These calculated values have been blurred a little, so none is exact

Calculations on the Lu_Hf-N_O complex in monoclinic HfO2 with approximate HSE06 (remark: the host may rearrange around Lu_Hf–N_O(+4); the host may rearrange around Lu_Hf–N_O(+3)) yield an energy of the +4/+3 transition above the valence band top of 0.57 eV.
With approximate HSE06, we obtain for the V_Al-V_O complex in α-Al2O3 (remark: the host may rearrange around v_Al–v_O(+2); v_Al can rearrange into a lower defect) a binding energy (attraction positive) for v_Al(0) + v_O(+2) → v_Al–v_O(+2) of 1.88 eV.